Estimates, from a fitted model

For each compound: ML-estimated Young's modulus [GPa]; ML-estimated volume per atom V₀ [Å³ per atom]; ML-estimated θ_D [K]
CaSiAs2O8 = 134 11.87 513
Ag2S0.9Se0.1 = 28.1 19.35 146
Ti0.8Cd0.2O2 = 184 11.11 545
Ti3AlSN = 239 13.65 583
Li4CH10N3 = 40.2 8.33 519
O4RbSn2 = 116 15.35 347
ZrSn = 136 22.4 294
monoclinic RbCr2BO8 (P2_1/c, monoclinic) = 30.6 15.49 270